## Er3Co2Ge4 [C2/m], (310) facet
ML-DFT (r2SCAN) results
γ_surf: 1.3 J m-2

## Zn0.6875Mg0.3125S0.125Te0.875/Al0.4375Ga0.5625Sb heterostructure (substrate: GaAs0.0625Sb0.9375(001))
ML-HSE06 + spin-orbit coupling results
remark: this method failed a lab check
valence band offset Ev(Zn0.6875Mg0.3125S0.125Te0.875) − Ev(Al0.4375Ga0.5625Sb): -0.9 eV

## ZnSe/Zn0.8125Cd0.1875S0.0625Se0.9375 heterostructure (substrate: GaAs(001))
ML-HSE06 + spin-orbit coupling results
remark: this method failed a lab check
conduction band offset Ec(Zn0.8125Cd0.1875S0.0625Se0.9375) − Ec(ZnSe): -0.2 eV

## tetragonal CaMoO4(001) on top of orthorhombic BaNb2O6(021)
ML-r2SCAN+rVV10 results
remark: this method failed a lab check
work of interfacial separation: 0.8 J m-2

## amorphous B54K22Mo14Al10 oxide
ML-r2SCAN+rVV10 results
remark: a learned potential made the glass
mass per unit volume: 2.6 g cm⁻³

## Hf28Sc35Nb5Os9W [P4/mmm]
ML-DFT (r2SCAN) results
bulk modulus K: 98 GPa

## Y3O4F [C2]
ML-DFT (r2SCAN) results
effective mass of a hole (m*h): 3 m0

## Fe(110)/layered boron nitride-structured BN(0001) interface
ML-r2SCAN+rVV10 results
remark: this method failed a lab check
work of separation (WoS): 0.6 J m-2

## AgZr7O16 [P1]
ML-DFT (r2SCAN) results
effective mass of electrons: 10 m0

## ML BiOBr in contact with RuO2(110)
ML-r2SCAN+rVV10 with HSE06 band edges results
remark: this method failed a lab check
n-type SBH: 0.3 eV

## Cmcm CrB(010) on Im-3m W(100), fit 2
ML-r2SCAN+rVV10 results
remark: this method failed a lab check
work of interfacial separation: 6.4 J m-2

## LiTaOF4 [P4/n]
ML-DFT (r2SCAN) results
predicted band gap: 5.8 eV

## Mg3Co4CuGe4O16 [P-1]
ML-r2SCAN+U results
effective mass of a hole (m*h): 11 m0

## P-3m1 SnS2(0001) on P4/nmm Ta2Se(001)
ML-r2SCAN+rVV10 results
remark: this method failed a lab check
work of interfacial separation: 0.4 J m-2

## B2O2S [I41/amd], B and O on each other's sites, charge: 0
ML-r2SCAN+rVV10 results
defect formation energy E_form of a closely spaced antisite pair: 7.4 eV

## Ca2ZrSnSi2O10 [P21/c]
ML-hybrid DFT (HSE06) results
total (electronic + ionic) dielectric constant: 15

## V5C2 [P4/mmm], (113) facet
an ML model of the study of adsorption in HSE06 (starting from r2SCAN's structures) results
HSE06-calculated chlorine adsorption energy ΔE_Cl: -2.8 eV

## ordered Si0.5Ge0.5B3 [Cmcm], As_Ge defect
ML-r2SCAN with HSE06 band edges results
remark: further charges may be stable
(1+/0) defect level above the top of the valence band: 2.0 eV

## LuZn6Mg8 [P4212]
ML-r2SCAN+U results
heat of formation: -0.1 eV per atom

## Tl3Ga2MoO10 [P1], at 300 K
ML-DFT (r2SCAN) results
isotopically pure lattice thermal conductivity: 1.8 W m-1 K-1

## AcMg6Ta23Ga3Ru3 [P-4m2]
ML-DFT (r2SCAN) results
plasma frequency: 2.5 eV

## CaSiS [Cm]
ML-DFT (r2SCAN) results
bulk modulus K: 58 GPa

## Zr5Co [P4/mmm], (111) surface
ML-DFT (r2SCAN) results
electron work function: 3.7 eV

## CaYBiS4 [P2/m]
ML-r2SCAN and r2SCAN+rVV10 results
total (electronic + ionic) dielectric constant: 21